Learned estimates of DFT results (not calculations)

Within ML-PBEsol, GeIn35Si14Zr2 [P-62m] is found to have a resistivity ρ at 300 K of 63 μΩ·cm.
Within ML-r²SCAN, Mn2Zn6Al [Fmmm] is found to have a resistivity ρ at 300 K of 19.6 μΩ·cm.
Within ML-r²SCAN, NiSmTi2 [Cmcm] is found to have a resistivity ρ at 300 K of 76 μΩ·cm.
CuMg4Rh [Pmna] was studied in ML-r²SCAN, where its resistivity ρ at 300 K equals 10.9 μΩ·cm.
Within ML-PBEsol, NiSi [Pnma] is found to have a resistivity ρ at 300 K of 8.7 μΩ·cm.
Ge3MoN4 [Pnc2] was studied in ML-r²SCAN, where its resistivity ρ at 300 K equals 26.5 μΩ·cm.
Within ML-PBEsol, C3Cr4Ti2Zn3 [C2/c] is found to have a resistivity ρ at 300 K of 120 μΩ·cm.
Within ML-r²SCAN, CaCr5Pd5C6N [Ima2] is found to have a resistivity ρ at 300 K of 93 μΩ·cm.
Ag4Ca3Ir4 [I-43m] was studied in ML-PBEsol with spin–orbit coupling, where its resistivity ρ at 300 K equals 70 μΩ·cm.
Within ML-r²SCAN, PrRhSn [P-62m] is found to have a resistivity ρ at 300 K of 92 μΩ·cm.
Within ML-r²SCAN, Cu3Si [I4/mmm] is found to have a resistivity ρ at 300 K of 5.6 μΩ·cm.
ScGe [Cmcm] was studied in ML-r²SCAN, where its resistivity ρ at 300 K equals 22.9 μΩ·cm.
Co5Ni [Amm2] was studied in ML-PBEsol, where its resistivity ρ at 300 K equals 2.81 μΩ·cm.
Co7In2Rh6Te12Y2 [P1] was studied in ML-PBEsol, where its resistivity ρ at 300 K equals 162 μΩ·cm.
Rb2Na5F [P-3m1] was studied in ML-r²SCAN, where its resistivity ρ at 300 K equals 8.7 μΩ·cm.
Within ML-r²SCAN, S4Y3 [Cmmm] is found to have a resistivity ρ at 300 K of 26.1 μΩ·cm.
InLi2P [P-6m2] was studied in ML-r²SCAN, where its resistivity ρ at 300 K equals 51 μΩ·cm.
GePd6Sr2 [Fm-3m] was studied in ML-r²SCAN, where its resistivity ρ at 300 K equals 14.8 μΩ·cm.
Al8Ca9Sn6Ti6Zn [I4/m] was studied in ML-r²SCAN, where its resistivity ρ at 300 K equals 117 μΩ·cm.
LiB6C8N6 [Pmm2] was studied in ML-r²SCAN, where its resistivity ρ at 300 K equals 11.0 μΩ·cm.
Al9Mg3Ni2 [Immm] was studied in ML-r²SCAN, where its resistivity ρ at 300 K equals 13.7 μΩ·cm.
Fe5In3Si2 [Cmcm] was studied in ML-r²SCAN, where its resistivity ρ at 300 K equals 44.6 μΩ·cm.
Ni3SY4 [Pmm2] was studied in ML-r²SCAN, where its resistivity ρ at 300 K equals 53 μΩ·cm.
Co2ScW2 [I4/mmm] was studied in ML-r²SCAN, where its resistivity ρ at 300 K equals 25.1 μΩ·cm.
Within ML-r²SCAN, Co4La3Si4 [Immm] is found to have a resistivity ρ at 300 K of 84 μΩ·cm.
Within ML-r²SCAN, Au3B3MgV [P63/mcm] is found to have a resistivity ρ at 300 K of 27.8 μΩ·cm.
Within ML-PBEsol with spin–orbit coupling, CaPRu2Si [I4mm] is found to have a resistivity ρ at 300 K of 18.3 μΩ·cm.
Within ML-r²SCAN, Ce6O12W [R-3] is found to have a resistivity ρ at 300 K of 99 μΩ·cm.
Within ML-r²SCAN, Se3Y [Cmcm] is found to have a resistivity ρ at 300 K of 19.5 μΩ·cm.
C4HfSiTh5 [P4/mmm] was studied in ML-r²SCAN, where its resistivity ρ at 300 K equals 59 μΩ·cm.
Ti4N5 [C2/m] was studied in ML-r²SCAN, where its resistivity ρ at 300 K equals 81 μΩ·cm.
B2GaMoW [C2/m] was studied in ML-PBEsol, where its resistivity ρ at 300 K equals 28.9 μΩ·cm.